Output of a DFT surrogate for real and hypothetical materials:

With ML-r2SCANh, we obtain for Ag3Bi3TiS8 [R-3m, No. 166] a static dielectric constant of 109.
With ML-r2SCAN+U and HSE06, we obtain for SnWO4 [P21/c, No. 14] a static dielectric constant of 31.2.
Calculations on Sr3Si4C2N10 [C2/m] with ML-r²SCAN yield a static dielectric constant of 10.3.
Calculations on KErZnO3 [Cmcm, No. 63] with ML-r2SCANh yield a static dielectric constant of 11.3.
Calculations on monoclinic Li2V2(PO4)3 with ML-r2SCAN+U and HSE06 yield a static dielectric constant of 9.1.
With ML-r2SCAN and HSE06, we obtain for CaAl2HfO6 [Pnnm, No. 58] a static dielectric constant of 14.0.
Calculations on Na5Mn2GaF12 [P21/c, No. 14] with ML-r2SCAN+U, with HSE06's ε∞ yield a static dielectric constant of 9.1.
Calculations on SrV13O18 [P1, No. 1] with ML-r2SCAN+U and HSE06 yield a static dielectric constant of 19.5.
With ML-HSEsol, we obtain for SnB2O5 [P21/c] a static dielectric constant of 9.3.
Calculations on YCu2SbMo2SO9 [P2/c] with ML-r²SCAN yield a static dielectric constant of 17.6.
Calculations on LaGaPo2S [P-1, No. 2] with ML-r2SCAN and r2SCAN+rVV10 yield a static dielectric constant of 16.7.
With ML-r2SCAN+U, with HSE06's ε∞, we obtain for InTiO3 [P-31m, No. 162] a static dielectric constant of 19.8.
Calculations on MgZn2Se2Te [Cmc21, No. 36] with ML-r2SCAN and r2SCAN+rVV10 yield a static dielectric constant of 8.6.
Calculations on FrLiCdSeS [Pma2, No. 28] with ML-r2SCAN+rVV10 and HSE06 yield a static dielectric constant of 9.3.
With ML-r2SCAN and r2SCAN+rVV10, we obtain for Sr6PoSe3S2 [C2/m, No. 12] a static dielectric constant of 10.9.
With ML-r2SCAN+rVV10 and PBEsol+U, we obtain for KLi7Y8Mg8Te24 [P6322, No. 182] a static dielectric constant of 15.1.
Calculations on Cd3Ga2Se6 [R3, No. 146] with ML-r²SCAN yield a static dielectric constant of 9.9.
Calculations on LaMg2ZnP3 [P63/mmc, No. 194] with ML-r²SCAN yield a static dielectric constant of 17.5.
With ML-r2SCAN+U and HSE06, we obtain for MgNiVO(PO4)2 [Pnma] a static dielectric constant of 7.7.
Calculations on KZnF3 [Pm-3m, No. 221] with ML-r²SCAN yield a static dielectric constant of 8.8.
Calculations on Ba4Ra2Sc6O15 [Cccm, No. 66] with ML-r²SCAN yield a static dielectric constant of 22.3.
With ML-r²SCAN, we obtain for BaAg4S3O12 [P1, No. 1] a static dielectric constant of 9.6.
With ML-r²SCAN, we obtain for ordered Si0.125Sn0.875O2 [P-31m, No. 162] a static dielectric constant of 13.2.
Calculations on CsSr4LaSb2O4 [Pm, No. 6] with ML-r2SCAN and r2SCAN+rVV10 yield a static dielectric constant of 14.3.